K3NaLi12Mo2O16 [P-1, No. 2]
functional: ML-r2SCAN meta-GGA
energy separation to the next conduction band of the same spin: 0.0 eV

Gd(SeO3)F [P21/m]
functional: ML-r2SCAN meta-GGA
energy separation to the next conduction band of the same spin: 0.0 eV

La4Mg2Cr2In2HgS15 [P-1, No. 2]
functional: ML-r2SCAN meta-GGA
energy separation to the next conduction band of the same spin: 0.0 eV

CuRe2(NH3)4O8 [P-1, No. 2]
functional: ML-r²SCAN+rVV10
energy separation to the next conduction band of the same spin: 0.3 eV

Mo6H4Pt3O9 [Cm]
functional: ML-r²SCAN+U
energy separation to the next conduction band of the same spin: 0.1 eV

PdCeO2Br2 [P4mm, No. 99]
functional: ML-r²SCAN+rVV10
energy separation to the next conduction band of the same spin: 0.0 eV

nickel diphosphate (Ni2P2O7) [C2/m, No. 12]
functional: ML-r²SCAN+U
energy separation to the next conduction band of the same spin: 0.1 eV

CuMn(AsO4)2 [C2/m]
functional: ML-r²SCAN+U
energy separation to the next conduction band of the same spin: 1.0 eV

Ca24Ru5VO36 [P-3, No. 147]
functional: ML-r2SCAN meta-GGA
energy separation to the next conduction band of the same spin: 0.0 eV

K2MnOF5 [Cmcm, No. 63]
functional: ML-r²SCAN+U
energy separation to the next conduction band of the same spin: 0.0 eV

BiFeS3 [R-3c]
functional: ML-r²SCAN+U
energy separation to the next conduction band of the same spin: 0.0 eV

K2MnW3O12 [R-3m, No. 166]
functional: ML-r²SCAN+U
energy separation to the next conduction band of the same spin: 0.1 eV

CaV(SbO4)2 [C2/m, No. 12]
functional: ML-r²SCAN+U
energy separation to the next conduction band of the same spin: 0.2 eV

Sr2Mo2SeSO12 [P-1, No. 2]
functional: ML-r2SCAN meta-GGA
energy separation to the next conduction band of the same spin: 0.0 eV

ZrNi(PO4)2 [P1, No. 1]
functional: ML-r²SCAN+U
energy separation to the next conduction band of the same spin: 0.1 eV

CH3GdO7S [P-42m]
functional: ML-r²SCAN+rVV10
energy separation to the next conduction band of the same spin: 0.0 eV

C16H20MnO10 [P-1, No. 2]
functional: ML-r²SCAN+rVV10
energy separation to the next conduction band of the same spin: 0.1 eV

La5DyV2Pb2O16 [P-1, No. 2]
functional: ML-r2SCAN meta-GGA
energy separation to the next conduction band of the same spin: 0.0 eV

Li4Mn2CdCuF16 [P-1, No. 2]
functional: ML-r²SCAN+U
energy separation to the next conduction band of the same spin: 0.3 eV

CaV3(BO3)4 [P1]
functional: ML-r²SCAN+U
energy separation to the next conduction band of the same spin: 0.1 eV

CsGdBaSe3 [Cmcm, No. 63]
functional: ML-r²SCAN+rVV10
energy separation to the next conduction band of the same spin: 0.0 eV

SrCo2(PO4)2 [P-3, No. 147]
functional: ML-r²SCAN+U
energy separation to the next conduction band of the same spin: 0.1 eV

BaFeInO4 [Cmcm, No. 63]
functional: ML-r²SCAN+U
energy separation to the next conduction band of the same spin: 0.8 eV

Ca2VNi2F12 [P21]
functional: ML-r²SCAN+U
energy separation to the next conduction band of the same spin: 0.0 eV

CrP6Sb3O24 [R3, No. 146]
functional: ML-r²SCAN+U
energy separation to the next conduction band of the same spin: 0.5 eV

Sr7AlNiMo3O17 [P2_1, No. 4]
functional: ML-r²SCAN+U
energy separation to the next conduction band of the same spin: 0.0 eV

calcium manganese pyrophosphate (CaMnP2O7) [P2_1/c, No. 14]
functional: ML-r²SCAN+U
energy separation to the next conduction band of the same spin: 0.5 eV

ZnNiSnO(VO4)2 [P3]
functional: ML-r²SCAN+U
energy separation to the next conduction band of the same spin: 0.0 eV

Cu2EuO2(BO3) [Pc, No. 7]
functional: ML-r²SCAN+U
energy separation to the next conduction band of the same spin: 0.0 eV

CaMnGeO4 [P2_1/c, No. 14]
functional: ML-r²SCAN+U
energy separation to the next conduction band of the same spin: 1.4 eV

C5H11NNiO7Se [P2_1, No. 4]
functional: ML-r²SCAN+rVV10
energy separation to the next conduction band of the same spin: 0.0 eV

La2RuSnO6 [C2/m]
functional: ML-r²SCAN+U
energy separation to the next conduction band of the same spin: 0.3 eV